According to ML-r²SCAN with HSE06 band edges, the point defect V_{Ca} in BaCa(CO3)F2 (space group P63/m, #176) (optimal growth conditions for forming the defect) (remark: further charges may be stable) has a formation energy (EF = Eg/2) of -0.6 eV.
According to ML-r2SCAN, AgCo on amorphous ZrO2 (remark: a learned potential made the glass) has a work of adhesion Wad for rigid separation of 0.5 J m-2.
At the ML-r²SCAN+rVV10 level, amorphous Ag18La13Si14S55 (remark: a learned potential made the glass) shows an elastic modulus (E) of 39 GPa.
At the ML-r2SCAN level, a-SiO2/a-HfO2 (oxide layer: 50% Ta + 50% V, 10.9×10¹⁴ cations/cm²) (remark: a learned potential made the glass; this method failed a lab check; the HfO2 is largely crystalline) shows a ΔVT of -0.29 V.
At the ML-r2SCAN level, a MnAlGeSn(311) slab (space group F-43m, #216) shows a surface energy of 0.5 J m-2.
According to ML-r²SCAN+rVV10, a Zr3GeC2(20-21) slab (space group P63/mmc, #194) has a surface energy of 2.3 J m-2.
According to ML-r²SCAN with HSE06's shift, amorphous La52Te32Ga9Al7 oxide (remark: a learned potential made the glass; this method failed a lab check) has a predicted Tauc gap of 3.9 eV.
At the ML-r²SCAN+rVV10 level, Cs8Mg3CdGe4S16 (space group Pca21) shows a predicted band gap Eg of 3.0 eV.
At the ML-r²SCAN+rVV10 level, Pm-3m VIr3(110) on top of Pm-3m SrTiO3(110) (remark: this method failed a lab check) shows a work per unit area to separate the interface into two free surfaces of 2.3 J m-2.
At the ML-HSE06 with spin-orbit coupling level, Na2Ag4Se3 (space group P1) shows a predicted band gap Eg of 0.6 eV.
According to ML-r²SCAN+rVV10, Sb6NiSe10 (space group R-3m, #166) has an effective mass of a hole (m*h) of 0.3 mₑ.
According to ML-r²SCAN+rVV10, InTi3Se6 (space group P-3m1, #164) has a formation enthalpy of -1.2 eV atom⁻¹.
According to ML-r²SCAN with HSE06 band edges, Li on Be's site in BeO (space group P42/mnm) (remark: further charges may be stable) has an E(1-/0) - E_VBM of 1.8 eV.
At the ML-HSE06 level, PH29C23O4 (space group R3c) shows a predicted band gap Eg of 5.4 eV.
According to ML-r²SCAN+rVV10, the neutral point defect V_{O} in SrTiTeO6 (space group P312, #149) (O-rich conditions) has a defect formation energy of 2.9 eV.
According to ML-RPBE, a Rh4Pd2Cu(0001) slab (space group R-3m, #166) has an E_ads(H) from RPBE of -0.2 eV.
At the ML-r2SCAN level, Sc2Ru3IrSi4 (space group P-4m2, #115) shows a predicted band gap Eg of 0.0 eV.
According to ML-r2SCAN, La5Au2Al3 (space group Cmcm, #63) has a room-temperature resistivity of 217 μΩ cm.
At the ML-r²SCAN+U level, Co2GaF7 (space group Fmm2, #42) shows an effective mass of a hole (m*h) of 31 mₑ.
At the ML-r2SCAN level, ZnTi2N3 (space group C2/m, #12) shows a predicted band gap Eg of 0.0 eV.
According to ML-r²SCAN+rVV10, Au(001)/orthorhombic perovskite-structured LaInO3(100) (remark: this method failed a lab check) has a reversible work per unit area to separate the interface into two free surfaces of 1.1 J m-2.
According to ML-HSE06, Zn on S's site in ZnMg3S4 (space group R3m) (remark: further charges may be stable) has an E(0/1+) - E_VBM of 2.6 eV.
At the ML-r2SCAN level, amorphous Si78Ca22 oxynitride with 27% N (remark: a learned potential made the glass) shows a predicted band gap Eg including band-tail states of 3.6 eV.
At the ML-r²SCAN+rVV10 with HSE06 band edges level, NiAl(110)/1L-MoS2 (remark: this method failed a lab check) shows an electron barrier height of 0.6 eV.
At the ML-r2SCAN level, Y3Mg2RhPt2B (space group Amm2, #38) shows a bare plasma frequency ωpl of 3.3 eV.
According to ML-r²SCAN+rVV10, H14C6Se7O2 (space group P3121, #152) has an electron effective mass m* of 1.4 mₑ.
At the ML-HSEsol level, NaIn14Ag10Sb7S16 (space group I-4m2) shows a formation enthalpy of -0.4 eV atom⁻¹.
According to ML-HSE06, C13H5Cl4N2S (space group P-1, #2) has a predicted band gap Eg of 1.6 eV.
According to ML-r²SCAN with HSE06 band edges, a VSb2/3C-SiC(100) Schottky contact (remark: this method failed a lab check) has an electron barrier height of 0.4 eV.
According to ML-r²SCAN, quasi-harmonic to first order, Co2Al2Si (space group P-3m1, #164) has a r2SCAN-calculated average linear thermal expansivity at room temperature of 9 10⁻⁶/K.
At the ML-r²SCAN+rVV10 level, a calcium orthogermanate(010) slab (space group Pnma, #62) (from the bulk band edges) shows an ionization energy of 5.9 eV.
According to ML-r²SCAN+rVV10, monolayer SnSe on TaC(100) has a work of adhesion W_adh for rigid separation of 0.9 J m-2.